Fe3Zr on top of a-Al2O3 was studied in ML-r²SCAN (remark: a learned potential made the glass), where its unrelaxed interfacial separation energy per unit area equals 2.91 J/m².

Within ML-r2SCAN+D3, amorphous Sb67Si33 (remark: a learned potential made the glass) is found to have a predicted electronic gap not counting tail states of 1.14 eV.

Within ML-r2SCAN+rVV10, amorphous HfO2-SiO2 (molar ratio 92:8) (remark: a learned potential made the glass) is found to have a mass per unit volume of 8.95 g cm⁻³.

Zn5O4F2 (space group Pmn21) was studied in ML-r²SCAN, where its electron effective mass m* equals 0.28 m_e.

Within ML-r²SCAN, a neutral S monovacancy in AgPbSbS2 (space group Cmc2_1) (S-rich conditions) is found to have a formation energy E_f of 1.48 eV.

Within ML-r²SCAN, Ba and Au on each other's sites in Ba3Au3As2 (space group P-1) (charge: 0) is found to have an antisite pair formation energy (nearby sites) of 2.52 eV.

Within ML-r2SCAN+rVV10, amorphous Nb64Ti27Zr9 oxide (remark: a learned potential made the glass) is found to have a mass per unit volume of 4.35 g cm⁻³.

Within ML-r²SCAN, a (310)-oriented surface of V4Bi3 intermetallic (space group I-43d) is found to have a r²SCAN ΔE_ads(N) of -1.48 eV.

RuAl (110) bonded to Ti-terminated Ti5Si3 (10−11) was studied in ML-r2SCAN+rVV10 (remark: this method failed a lab check), where its interfacial cleavage energy equals 4.04 J/m².

Within ML-r2SCAN+U, Mn4CoGe3BiO14 (space group C2) is found to have an electron effective mass m* of 2.9 m_e.

Within ML-rev-vdW-DF2, BaZr2O2N2 (space group P-3m1) is found to have a ΔEf of -2.45 eV per atom.

RbSmSe4 (rubidium samarium selenide) (space group P4/nbm) was studied in ML-r2SCAN and r2SCAN+rVV10, where its static dielectric constant ε0 equals 10.3.